Machine-learning estimates for real and hypothetical materials:

Calculations on LaCaSbO (space group P4/nmm, #129) (for T = 300 K) with ML-r²SCAN yield a κ_lat without phonon-isotope scattering of 4.4 W/m·K.
Calculations on Cu2GaBTe4 (space group I-4, #82) (for T = 300 K) with ML-r²SCAN yield a κ_lat without phonon-isotope scattering of 9.7 W/m·K.
With ML-r²SCAN+rVV10, we obtain for RbAg3TeSe (space group C2/m, #12) (for T = 300 K) a κ_lat without phonon-isotope scattering of 0.36 W/m·K.
Calculations on Be4ThN4 (space group Cmmm, #65) (for T = 300 K) with ML-r²SCAN yield a κ_lat without phonon-isotope scattering of 9.4 W/m·K.
Calculations on copper niobate (space group P-1, #2) (for T = 300 K) with ML-r²SCAN yield a κ_lat without phonon-isotope scattering of 8.3 W/m·K.
Calculations on Zn3Cd6Se2SO6 (space group Cmc2_1, #36) (for T = 300 K) with ML-r²SCAN+rVV10 yield a κ_lat without phonon-isotope scattering of 3.3 W/m·K.
With ML-r²SCAN, we obtain for ordered In0.5Ga1.5RuO5 (space group P2_1, #4) a Tr(κ_L)/3 of the isotopically pure material at 300 K (BTE, r2SCAN functional) of 6.5 W/m·K.
Calculations on CaGa2O(BO3)2 (space group R-3c, #167) with ML-r²SCAN yield a Tr(κ_L)/3 of the isotopically pure material at 300 K (BTE, r2SCAN functional) of 3.3 W/m·K.
Calculations on LaSbGeO6 (space group P2_1/c, #14) with ML-r²SCAN yield a Tr(κ_L)/3 of the isotopically pure material at 300 K (BTE, r2SCAN functional) of 4.8 W/m·K.
With ML-r²SCAN, we obtain for ordered Ba2Ca2Te0.75Se0.25P2 (space group C2, #5) (for T = 300 K) a κ_lat without phonon-isotope scattering of 1.39 W/m·K.
With ML-r²SCAN, we obtain for Tb2TmSiGe2Se9 (space group P-1, #2) a Tr(κ_L)/3 of the isotopically pure material at 300 K (BTE, r2SCAN functional) of 0.65 W/m·K.
With ML-r²SCAN, we obtain for ordered CdSn0.5Si0.5P2 (space group I-4, #82) (for T = 300 K) a κ_lat without phonon-isotope scattering of 12.7 W/m·K.
With ML-r²SCAN, we obtain for Bi2CuTaO6 (space group P2_1/c, #14) (temperature: 300) a Tr(κ_L)/3 of the isotopically pure material at 300 K (BTE, r2SCAN functional) of 1.39 W/m·K.
Calculations on YScWN4 (space group P1, #1) (temperature: 300) with ML-r²SCAN yield a Tr(κ_L)/3 of the isotopically pure material at 300 K (BTE, r2SCAN functional) of 6.6 W/m·K.
With ML-r²SCAN+rVV10, we obtain for barium titanium selenide (space group Cc, #9) a Tr(κ_L)/3 of the isotopically pure material at 300 K (BTE, r2SCAN functional) of 0.82 W/m·K.
Calculations on ZnReO3 (space group C2) (temperature: 300) with ML-r²SCAN yield a Tr(κ_L)/3 of the isotopically pure material at 300 K (BTE, r2SCAN functional) of 4.1 W/m·K.
With ML-r²SCAN, we obtain for ordered Mg0.25Hg0.5Cd0.25Te (space group I-42m, #121) (temperature: 300) a Tr(κ_L)/3 of the isotopically pure material at 300 K (BTE, r2SCAN functional) of 0.82 W/m·K.
Calculations on Ag4CuF7 (space group P-1) (at 300 K) with ML-r²SCAN+U yield a κ_lat without phonon-isotope scattering of 0.80 W/m·K.
Calculations on Tb2SnRu2Se7 (space group P2_1, #4) with ML-r²SCAN+rVV10 yield a Tr(κ_L)/3 of the isotopically pure material at 300 K (BTE, r2SCAN functional) of 1.35 W/m·K.
With ML-r²SCAN, we obtain for Ca3P3N7 (space group P2/c) (at 300 K) a κ_lat without phonon-isotope scattering of 2.43 W/m·K.
With ML-r²SCAN, we obtain for La2AuP2O (space group P-1, #2) (for T = 300 K) a κ_lat without phonon-isotope scattering of 2.89 W/m·K.
With ML-r²SCAN+rVV10, we obtain for Ca3DyInSe6 (space group R-3c, #167) (for T = 300 K) a κ_lat without phonon-isotope scattering of 0.99 W/m·K.
With ML-r²SCAN+D4, we obtain for Lu2In3P5 (space group Cmc2_1, #36) a Tr(κ_L)/3 of the isotopically pure material at 300 K (BTE, r2SCAN functional) of 5.1 W/m·K.
With ML-r²SCAN+rVV10, we obtain for CsBa2GaS4 (space group Pnma) (temperature: 300) a Tr(κ_L)/3 of the isotopically pure material at 300 K (BTE, r2SCAN functional) of 0.63 W/m·K.
Calculations on Ba2PuO5 (space group C2/c, #15) (for T = 300 K) with ML-r²SCAN+U yield a κ_lat without phonon-isotope scattering of 1.93 W/m·K.
With ML-r²SCAN, we obtain for La3Au3Cu2Sb2 (space group I2_13, #199) (temperature: 300) a Tr(κ_L)/3 of the isotopically pure material at 300 K (BTE, r2SCAN functional) of 1.21 W/m·K.
With ML-r²SCAN, we obtain for Sc6WO12 (space group R-3, #148) (temperature: 300) a Tr(κ_L)/3 of the isotopically pure material at 300 K (BTE, r2SCAN functional) of 5.7 W/m·K.
With ML-r²SCAN, we obtain for LiBeSb (space group P6_3mc, #186) (for T = 300 K) a κ_lat without phonon-isotope scattering of 9.3 W/m·K.
Calculations on BiV7O19 (space group P-6c2, #188) with ML-r²SCAN yield a Tr(κ_L)/3 of the isotopically pure material at 300 K (BTE, r2SCAN functional) of 1.08 W/m·K.
Calculations on Li2LuScS4 (space group P3, #143) (temperature: 300) with ML-r²SCAN yield a Tr(κ_L)/3 of the isotopically pure material at 300 K (BTE, r2SCAN functional) of 3.4 W/m·K.
Calculations on FeIn2SnO6 (space group P1, #1) with ML-r²SCAN yield a Tr(κ_L)/3 of the isotopically pure material at 300 K (BTE, r2SCAN functional) of 8.2 W/m·K.
With ML-r²SCAN, we obtain for Mg12V3As4PO32 (space group Pmmm) (at 300 K) a κ_lat without phonon-isotope scattering of 9.3 W/m·K.